Within ML-r2SCAN, HfTi4O (hafnium titanium oxide) (space group C2/c, #15) is found to have a plasma frequency of 2.1 eV.
Within ML-r2SCAN, Cu12SbAs3 (space group R3c, #161) is found to have a plasma frequency of 3.9 eV.
Ba2SrZr3 (space group P4/mmm) was studied in ML-r2SCAN, where its plasma frequency equals 2.6 eV.
Hf2Ta2Mn3NbPt4 (space group P-3m1) was studied in ML-r2SCAN, where its plasma frequency equals 2.5 eV.
Cu2InF8 (copper indium fluoride) (space group C2/m, #12) was studied in ML-r2SCAN, where its plasma frequency equals 1.5 eV.
intermetallic Y4Zr12Al7Bi5 (space group I4/m, #87) was studied in ML-r2SCAN, where its plasma frequency equals 1.8 eV.
Within ML-r²SCAN+rVV10, AuInS2 (space group I-42d) is found to have a plasma frequency of 0.8 eV.
intermetallic Sc5Mg2 (space group I4/mmm, #139) was studied in ML-r2SCAN, where its plasma frequency equals 2.3 eV.
Within ML-r2SCAN, intermetallic Sr2NiIn2Sn4 (space group I4/mmm, #139) is found to have a plasma frequency of 4.7 eV.
Within ML-r²SCAN+rVV10, MgPdP (space group P4/nmm) is found to have a plasma frequency of 4.2 eV.
Within ML-r2SCAN, Sc6Pd5Ge (scandium palladium germanide) (space group Immm, #71) is found to have a plasma frequency of 4.3 eV.
TlTi3Ta5C4S8 (space group R3m) was studied in ML-r2SCAN, where its plasma frequency equals 2.8 eV.